According to ML-hybrid DFT (HSE06), cubic SrCaAuP (F-43m) has an estimated band gap of 0.7 eV.
At the ML-DFT (r2SCAN) level, a Pt2Ga3/InAlP2(001) stack shows an interface energy of 0.8 J/m².
According to ML-DFT (r2SCAN), tetragonal TiVO4 (P4_2/m) has a formation energy of -2.9 eV/atom.
At the ML-DFT (r2SCAN) level, the (011) face of rhombohedral RbBaI3 (R-3) shows an ionization energy of 6.2 eV.
At the ML-r²SCAN+rVV10 on a learned potential's paths level, migration of the Ag vacancy in monoclinic CsRbAgAs (P2_1/m) (ion charge: 3, path: the easiest) shows a migration barrier of 0.9 eV.
According to ML-DFT (r2SCAN), glassy Sc0.59Si0.41O1.22N0.32 (remark: a learned potential made the glass) has an estimated gap with tail states of 3.3 eV.
According to ML-r²SCAN+rVV10, Ba3P14(011)/MoSe2(0001) (remark: this method failed a lab check) has a work of separation of 0.2 J/m².
At the ML-DFT (r2SCAN) level, rhombohedral GdInSe2 (R-3m) (T = 300 K) shows an isotopically pure lattice thermal conductivity of 1.1 W/(m K).
According to an ML model of a dielectric-dependent hybrid + SOC, KNbO3/BaZr0.75Hf0.25O3 on Ba0.5Sr0.5ZrO3(001) (remark: this method failed a lab check) has a hole barrier from the first layer into the second of 0.6 eV.
At the ML-DFT (r2SCAN) level, the nickel–scandium anti-site defect pair in cubic ScNi3 (Pm-3m) (charge: 0) shows an energy to exchange two nearby atoms of 2.1 eV.
According to ML-r²SCAN and r²SCAN+rVV10, Ba4Ca3CdSbAs4 (Pc) has an electronic permittivity of 9.
At the ML-r²SCAN+U and HSE06 level, orthorhombic Sr2InAuO5 (Pmm2) shows an electronic permittivity of 4.2.
According to ML-DFT (r2SCAN), the (0001) face of trigonal BiAlTeO6 (P-31c) has an ionization energy of 5.5 eV.
According to ML-hybrid DFT (HSE06), W on As's site in Li8AsNb7O24 (R3) (remark: further charges may be stable) has a transition level above valence band (+1/0) of 4.1 eV.
At the ML-hybrid DFT (HSE06) level, triclinic Ca3GaV12O32 (P1) shows an estimated band gap of 2.0 eV.
At the ML-r²SCAN+rVV10 level, K2ZnSnTe4 (I-42m) (at 300 K) shows an isotopically pure lattice thermal conductivity of 1.4 W/(m K).